At the ML-r2SCAN+rVV10 level, BaSrMg2Se4 (space group P2/m) (at 300 K) shows a lattice thermal conductivity κ$_L$ of 1.7 W m-1 K-1.

According to ML-r2SCAN, triclinic Ca$_2$BaF$_6$ (space group P-1) (calculated at 300 K) has a lattice thermal conductivity κ$_L$ of 2.2 W m-1 K-1.

According to ML-r2SCAN+U, rhombohedral Zn$_2$GaRh$_3$O$_8$ (space group R-3m) (calculated at 300 K) has a lattice thermal conductivity κ$_L$ of 36 W m-1 K-1.

According to ML-r2SCAN, orthorhombic Cd$_2$ZnTe$_3$ (space group Imm2) (calculated at 300 K) has a lattice thermal conductivity κ$_L$ of 5 W m-1 K-1.

According to ML-r2SCAN, spinel zirconium(IV) nitride (calculated at 300 K) has a lattice thermal conductivity κ$_L$ of 9 W m-1 K-1.

At the ML-r2SCAN level, monoclinic Ca$_2$WO$_5$ (space group C2/c) (calculated at 300 K) shows a lattice thermal conductivity κ$_L$ of 3.5 W m-1 K-1.

According to ML-r2SCAN+rVV10, orthorhombic Ba$_4$Be$_3$InSn$_3$Sb$_6$P (space group Cmc2$_1$) (calculated at 300 K) has a lattice thermal conductivity κ$_L$ of 1.5 W m-1 K-1.

At the ML-r2SCAN level, Na2AlO2S (space group Cc) (at 300 K) shows a lattice thermal conductivity κ$_L$ of 3.3 W m-1 K-1.

According to ML-r2SCAN, trigonal Dy$_2$O$_2$(TiN$_2$) (space group P-3m1) (calculated at 300 K) has a lattice thermal conductivity κ$_L$ of 7 W m-1 K-1.

According to ML-r2SCAN, HfNb(PO4)3 (space group R3c) (at 300 K) has a lattice thermal conductivity κ$_L$ of 1.2 W m-1 K-1.

At the ML-r2SCAN+rVV10 level, NbO2I (space group Cmcm) (at 300 K) shows a lattice thermal conductivity κ$_L$ of 12 W m-1 K-1.

According to ML-r2SCAN, trigonal LiCu$_2$NbS$_4$ (space group P3$_1$) (calculated at 300 K) has a lattice thermal conductivity κ$_L$ of 2.4 W m-1 K-1.